Estimates from a network trained on simulations.

Crystal & Symmetry & Functional & Remark & Result \\
\hline
Sr6Ca3O2 & I4/mmm & ML-r²SCAN+rVV10 & - & modulus of elasticity in shear 12.6 GPa \\
monoclinic As4 Ir2 Ni2 Rh1 Ru6 & Cm, monoclinic & ML-r²SCAN+rVV10 & - & formation energy per atom -0.12 eV atom⁻¹ \\
In0.875Ga0.125As0.875Sb0.125–InxAl1−xP (x = 0.8125) heterointerface, coherently strained to (001)-oriented Ga0.375Al0.625As & - & ML-HSE06 + SOC & this method failed a lab check & barrier height for electrons going from the first layer to the second layer 0.69 eV \\
amorphous Si54Y32Sr14 oxide & - & ML-r2SCAN meta-GGA & a learned potential made the glass & dielectric constant κ (static) 9.6 \\